Crystal  Space group  Theory  Average sound velocity [km s⁻¹]
SmFe6Au5  C2/m, #12  ML-r²SCAN  2.0